Estimates from a network trained on simulations for materials that may not exist.

Calculations on amorphous Nb86Ba14 oxide with ML-r2SCAN+rVV10 (remark: a learned potential made the glass) yield a tensile modulus of 60 GPa.
With ML-r2SCAN+rVV10, we obtain for amorphous La96Zr4 oxide (remark: a learned potential made the glass) a tensile modulus of 77 GPa.
Calculations on amorphous 79.5SrO·20.5Al2O3 with ML-r2SCAN+rVV10 (remark: a learned potential made the glass) yield a tensile modulus of 66 GPa.
Calculations on Fe72Nb11Si17 metallic glass with ML-r2SCAN (remark: a learned potential made the glass; the modulus is about 15% above a fully relaxed glass's) yield a tensile modulus of 154 GPa.
With ML-r2SCAN+rVV10, we obtain for amorphous 38.3TiO2·34.2CaO·23.8HfO2·3.6Ta2O5 (remark: a learned potential made the glass) a tensile modulus of 104 GPa.
With ML-r2SCAN+rVV10, we obtain for amorphous 79SiO2·21SrO (remark: a learned potential made the glass) a tensile modulus of 62 GPa.
Calculations on amorphous 66Al2O3·34B2O3 with ML-r2SCAN+rVV10 (remark: a learned potential made the glass) yield a tensile modulus of 119 GPa.
With ML-r2SCAN+rVV10, we obtain for a-Hf0.82B0.18O1.251N0.439 (remark: a learned potential made the glass) a tensile modulus of 148 GPa.
Calculations on amorphous Si14S80Te6 with ML-r2SCAN+rVV10 (remark: a learned potential made the glass) yield a tensile modulus of 11 GPa.
With ML-r2SCAN+rVV10, we obtain for amorphous Ti44Ta37B12N7 at 2.488 g/cm³ (remark: a learned potential made the glass) a tensile modulus of 163 GPa.
Calculations on a-B0.65Si0.31Ca0.04O0.67N0.643 with ML-r2SCAN+rVV10 (remark: a learned potential made the glass) yield a tensile modulus of 89 GPa.
With ML-r2SCAN, we obtain for a-Ca51N49 (remark: a learned potential made the glass; the modulus is about 15% above a fully relaxed glass's) a tensile modulus of 49 GPa.
With ML-r2SCAN+rVV10, we obtain for amorphous Co75Si18La7 oxide (remark: a learned potential made the glass) a tensile modulus of 91 GPa.
With ML-r2SCAN+rVV10, we obtain for amorphous Zn64Si26Sn10 oxide (remark: a learned potential made the glass) a tensile modulus of 90 GPa.
Calculations on Fe77Ta12P11 metallic glass with ML-r2SCAN (remark: a learned potential made the glass; the modulus is about 15% above a fully relaxed glass's) yield a tensile modulus of 150 GPa.
With ML-r2SCAN+rVV10, we obtain for amorphous C53K41N6 at 2.493 g/cm³ (remark: a learned potential made the glass) a tensile modulus of 63 GPa.
With ML-r2SCAN+rVV10, we obtain for a-Ta15Se6S79 (remark: a learned potential made the glass) a tensile modulus of 17 GPa.
With ML-r2SCAN+rVV10, we obtain for amorphous Nb71Al16Hf13 oxide (remark: a learned potential made the glass) a tensile modulus of 81 GPa.
Calculations on amorphous Y80Ti20 oxide with ML-r2SCAN+rVV10 (remark: a learned potential made the glass) yield a tensile modulus of 116 GPa.
Calculations on amorphous 64.2ZnO·23.5Bi2O3·12.3CaO with ML-r2SCAN+rVV10 (remark: a learned potential made the glass) yield a tensile modulus of 56 GPa.
With ML-r2SCAN+rVV10, we obtain for a-Ge40Sb33Se27 (remark: a learned potential made the glass) a tensile modulus of 38 GPa.
Calculations on amorphous 69.9GeO2·20.8SiO2·9.3B2O3 with ML-r2SCAN+rVV10 (remark: a learned potential made the glass) yield a tensile modulus of 44 GPa.
Calculations on amorphous B81Ca19 oxide with ML-r2SCAN+rVV10 (remark: a learned potential made the glass) yield a tensile modulus of 54 GPa.
Calculations on a-W19P81 with ML-r2SCAN (remark: a learned potential made the glass; the modulus is about 15% above a fully relaxed glass's) yield a tensile modulus of 86 GPa.